- Be9O6N2 (P63/mmc): ML-r²SCAN ion-clamped dielectric constant (r²SCAN) 3.25
- AlSbO4 (C2/m): ML-r²SCAN ion-clamped dielectric constant (r²SCAN) 3.43
- BaVO3 (P4mm): ML-HSE06, on the structure from r2SCAN+U ε∞ (HSE06) 5.11
- Ge2MoO7 (P21/m): ML-HSE high-frequency dielectric constant 3.71
- palmierite-type Sr3(VO4)2: ML-HSE high-frequency dielectric constant 3.46
- YAlTe3 (Ama2): ML-HSE high-frequency dielectric constant 6.42
- SrCa3GaS4F3 (I4/mcm): ML-HSE high-frequency dielectric constant 4.06
- Rb2Cd2FeNb3O12 (R3m): ML-PBEsol+U high-frequency dielectric constant 6.37
- Ba2ZnSb2 (C2/m): ML-HSE high-frequency dielectric constant 10.7
- Cs2TbYMn2S6 (Cmcm): ML-r²SCAN ion-clamped dielectric constant (r²SCAN) 4.73
- TlZnPS4 (Pnma): ML-r2SCAN and r2SCAN+rVV10 high-frequency dielectric constant 5.41
- Mg3Ti3FeF21 (P-42m): ML-r2SCAN+U and HSE06 high-frequency dielectric constant 2.22
- Cu3NbSe4 (P-43m): ML-HSEsol high-frequency dielectric constant 6.36
- ZrSnSi2Se6 (R3): ML-r2SCAN and r2SCAN+rVV10 high-frequency dielectric constant 8.9
- NiTi3O7 (P21/m): ML-r2SCANh high-frequency dielectric constant 5.44
- Al2GeSiTe2 (P-3m1): ML-HSE high-frequency dielectric constant 8.7